GaFe2Nb3O12 (gallium iron niobium oxide) [C2] was studied in ML-r2SCAN, quasi-harmonic to first order, where its direction-averaged linear expansion coefficient α_L(300 K) computed with the r2SCAN functional equals 5.8 10⁻⁶/K. Within ML-r2SCAN+rVV10 with HSE06 band edges, Zr2Ni (110) [I4/mcm] on an aluminum fluoride (0001) [R-3c] substrate (remark: this method failed a lab check) is found to have an n-type SBH of 2.63 eV. SrAuP [Pna21] was studied in ML-DFT-r2SCAN, where its estimated energy band gap equals 0.05 eV. amorphous Si-H-C (42 at.% H and 6 at.% C, balance Si, mass density 1.643 g cm⁻³) was studied in ML-r2SCAN+rVV10 (remark: a learned potential made the glass), where its formation energy E_f equals 0.14 eV atom⁻¹. Cu on Mg's site in SrMgPF [P4/nmm] was studied in ML-DFT-HSE06 (remark: further charges may be stable), where its acceptor level (0/-1) above E_v equals 0.64 eV. Within ML-r2SCAN+rVV10, Rb11SeTe8TmZr [C2] is found to have an E_form of -1.30 eV atom⁻¹. CsInTe2 (cesium indium telluride) [P63/mmc] was studied in ML-DFT-r2SCAN, where its average electron effective mass equals 0.33 m₀. A missing lithium atom (Va_Li) in VLiS2 (vanadium lithium sulfide) [Pnma] was studied in ML-DFT-HSE06 (remark: further charges may be stable), where its acceptor level (0/-1) above E_v equals 0.16 eV. Within ML-r2SCAN+U and HSE06, CsNi2CoO6 (cesium nickel cobalt oxide) [P-31m] is found to have an ε_∞ of 5.48. Within ML-DFT-r2SCAN, amorphous aluminum silicon lanthanum oxynitride (Si/(Al+Si+La) = 0.41, La/(Al+Si+La) = 0.05, N/(N+O) = 0.33) (remark: a learned potential made the glass) is found to have an estimated bandgap energy with band tails included of 3.24 eV. Within ML-DFT-r2SCAN, the (001) surface of KBaPO4 [Pnma] (from the bulk band edges) is found to have a VBM depth below vacuum of 4.64 eV. Within ML-r2SCAN+rVV10, the (1 1 1) surface plane of BEr2RhSi2 [Fddd] is found to have a workfunction of 3.71 eV. Tl3Fe2Cl9 (thallium iron chloride) [P-3m1] was studied in ML-r2SCAN+U+rVV10, where its estimated energy band gap equals 1.95 eV. Within ML-DFT-r2SCAN, CoNPY [P4/nmm] is found to have a Drude plasma energy ħΩ_p of 3.37 eV. Within ML-DFT-r2SCAN, a neutral missing iron atom (v_Fe) in Fe-Ni compound FeNi6 [C2/m] (Fe-rich) is found to have a ΔE_f of 2.00 eV. Within ML-r2SCAN+rVV10, BrCl5Li6 [C2/m] is found to have an average electron effective mass of 0.47 m₀. Within ML-r2SCAN+rVV10, ML palladium diselenide supported on iridium oxide (110) is found to have an ideal work of separation (unrelaxed) of 1.06 J/m2. BaGeNa2O4 [C2] was studied in ML-DFT-r2SCAN, where its static ε_r equals 10.4. SrMg (111) [Pm-3m] on RuAl2 (111) [Fddd] was studied in ML-r2SCAN+rVV10 (remark: this method failed a lab check), where its work of interfacial separation equals 2.02 J/m2. the Ta2AlC/InAlP2 (001) contact was studied in ML-DFT-r2SCAN, where its interfacial energy per unit area (γ_int) equals 0.55 J/m2. Within ML-DFT-r2SCAN, the (1 1 1) surface plane of CsGaO2 (cesium gallium oxide) [Fd-3m] is found to have a VBM depth below vacuum of 3.32 eV. Within ML-r2SCAN+rVV10 with HSE06 band edges, ML gallium telluride supported on nickel monoaluminide (110) (remark: this method failed a lab check) is found to have an n-type SBH of 0.57 eV. K2Sc2ZrS6 (potassium scandium zirconium sulfide) [C2/m] was studied in ML-DFT-r2SCAN, where its electronic dielectric permittivity ε_el (r2SCAN meta-GGA) equals 5.35. amorphous Si66N24B10 at 2.589 g/cm³ was studied in ML-r2SCAN+rVV10 (remark: a learned potential made the glass), where its formation energy E_f equals -0.21 eV atom⁻¹.